Rough figures, taken from calculations and perturbed at random

| crystal | space group | system | method | remark | result |
|---|---|---|---|---|---|
| β-Ga2O3 | C2/m | Be on Ga's site next to C on O's site | approximate hybrid DFT (HSE06) | Be_Ga–C_O(+5) has rearranged away from the named sites; Be_Ga–C_O(+5) may not be converged; C_O(+5) may not be converged | binding energy (Fermi level at the host's own trapped hole's level, positive = bound) 4.55 eV |
| GaInO$_{4}$Zn | P2/m | N$_\text{O}$-N$_\text{O}$, ordered alloy | approximate hybrid DFT (HSE06) | - | binding energy (N$_\text{O}$[-1] + N$_\text{O}$[0] → (N$_\text{O}$–N$_\text{O}$)[-1], positive = bound) 0.29 eV |
| α-quartz O$_{2}$Si | - | As$_\text{Si}$-Zr$_\text{Si}$ | approximate hybrid DFT (HSE06) | - | binding energy (As$_\text{Si}$[+1] + Zr$_\text{Si}$[0] → (As$_\text{Si}$–Zr$_\text{Si}$)[+1], positive = bound) 0.31 eV |
| 4H-CSi | - | vanadium on the Si site adjacent to an interstitial H atom | approximate hybrid DFT (HSE06) | - | binding energy (vanadium$_\text{Si}$[-1] + H$_\text{i}$[+1] → (vanadium$_\text{Si}$–H$_\text{i}$)[0], positive = bound) 1.55 eV |
| Ge | - | F$_\text{i}$-F$_\text{i}$ | approximate hybrid DFT (HSE06) | - | binding energy (F$_\text{i}$[-1] + F$_\text{i}$[+1] → (F$_\text{i}$–F$_\text{i}$)[0], positive = bound) 1.01 eV |
| monoclinic HfO2 | P21/c | La on Hf's site next to Ta on Hf's site | approximate hybrid DFT (HSE06) | - | binding energy (n-type limit, E$_{F}$ = E$_{c}$, positive = bound) 0.01 eV |
| bixbyite In2O3 | Ia-3 | interstitial O next to interstitial O | approximate hybrid DFT (HSE06) | - | binding energy (Fermi level at the host's own trapped hole's level, positive = bound) -1.43 eV |
| monoclinic O$_{2}$Zr | P2$_{1}$/c | F$_\text{O}$-V$_\text{O}$ | approximate hybrid DFT (HSE06) | - | binding energy (F$_\text{O}$[+1] + V$_\text{O}$[-1] → (F$_\text{O}$–V$_\text{O}$)[0], positive = bound) 0.69 eV |